# Learned estimates of DFT results for real and hypothetical materials (not calculations)

Na₃InBr₆ [P3̄1c, #163] by ML-r²SCAN+rVV10 => hole effective mass 5.5 m0